Surrogate-model predictions

Within ML-estimated r²SCAN+rVV10, Lu(0001) [P6_3/mmc] with a TiRu(111) [Pm-3m] overlayer is found to have a work of separation of 4.31 J/m².
Within ML-estimated r²SCAN+rVV10, Sr2NBr(10-14) [R-3m] with a GeTe(11-20) [R3m] overlayer is found to have a work of separation of 0.85 J/m².
Within ML-estimated r²SCAN+rVV10, ScAl3(100) [Pm-3m] with an YMg(100) [Pm-3m] overlayer is found to have a work of separation of 2.47 J/m².
Within ML-estimated r²SCAN+rVV10, Ag2O3(010) [Fdd2] with a Ti5Si3(10-10) [P6_3/mcm] overlayer (remark: this method failed a lab check: work of separation) is found to have a work of separation of 10.48 J/m².
Th(111) [Fm-3m] with a CrB4(001) [Pnnm] overlayer was studied in ML-estimated r²SCAN+rVV10, where its work of separation equals 3.66 J/m².
Pm-3m ScPt(110) on Cmc21 HfGeTe4(010) was studied in ML-estimated r²SCAN+rVV10 (remark: this method failed a lab check: work of separation), where its work of separation equals 0.98 J/m².
BaO-terminated BaSnO3(001) with a NiAl(110) overlayer was studied in ML-estimated r²SCAN+rVV10 (remark: this method failed a lab check: a work of adhesion's change between two substrates), where its work of separation equals 0.93 J/m².
Within ML-estimated r²SCAN+rVV10, P4/mmm TiAl(001) on R-3m GaGeTe(0001) (remark: this method failed a lab check: work of separation) is found to have a work of separation of 1.93 J/m².